Crystal & Space group & Theory & Lattice vibrational free energy at 100 K [meV atom⁻¹] \\
\hline
Li$_4$Ca$_2$MgSi$_2$N$_6$ & C2/m & ML-r²SCAN & 81.6 \\
AgCdF3 & R3c & ML-r²SCAN & 28.1 \\
Ho(OH)$_2$Cl & P2$_1$/m & ML-r²SCAN+rVV10 & 137.1 \\
sodium telluride (Na$_2$Te) & Fm$\bar{3}$m & ML-r²SCAN+rVV10 & 16.2 \\
ZrVSi$_2$O$_7$ & C2 & ML-r²SCAN & 86.4 \\
ScPdP & P63/mmc & ML-r²SCAN & 31.3 \\
Ba$_2$Au$_2$Ga intermetallic & C2/m & ML-r²SCAN & 1.9 \\
barium cobalt silicide (BaCoSi$_3$) & I4mm & ML-r²SCAN & 35.4 \\
LaPtCuP2 & P3m1 & ML-r²SCAN & 26.8 \\
Au(TeO$_4$)F & P$\bar{1}$ & ML-r²SCAN & 65.2 \\
barium zinc oxide (BaZnO$_2$) & Pnma & ML-r²SCAN & 42.2 \\
Sc$_3$(TeO$_3$)$_4$F & P2$_1$ & ML-r²SCAN & 61.8 \\
maleevite (BaSi$_2$B$_2$O$_8$) & - & ML-r²SCAN & 104.2 \\
AgBi$_2$Te$_3$Cl & P2$_1$/m & ML-r²SCAN+rVV10 & 5.7 \\
Cu2Zn11O13 & C2/m & ML-r²SCAN & 51.6 \\
WNiAu & Cmcm & ML-r²SCAN & 21.5 \\
WMo$_4$Al intermetallic & C2/m & ML-r²SCAN & 35.5 \\
lithium indium sulfide (LiIn$_5$S$_8$) & F$\bar{4}$3m & ML-r²SCAN & 32.8 \\
cadmium tin oxide (CdSnO$_4$) & Pbcm & ML-r²SCAN & 61.8 \\
copper aluminum bromide (CuAlBr$_6$) & R$\bar{3}$ & ML-r²SCAN & 18.0 \\
Cr$_2$SiS$_4$ & Pnma & ML-r²SCAN & 45.8 \\
RbNaF4 & I4/mcm & ML-r²SCAN & 31.5 \\
strontium scandium oxide (Sr$_2$Sc$_2$O$_5$) & P4/mmm & ML-r²SCAN & 52.7 \\
cesium rubidium cobalt chloride (CsRb$_2$CoCl$_5$) & P6$_3$/mmc & ML-r²SCAN+rVV10 & 13.5 \\